# Estimates from a network trained on simulations for known or invented materials

1. CaPd(ScO3)2 [R-3]: ML-DFT-r2SCAN hydrostatic pressure coefficient of the energy gap 15 meV/GPa
2. Dy3Y2Fe6P6C [P312]: ML-DFT-r2SCAN elastic modulus c33 170 GPa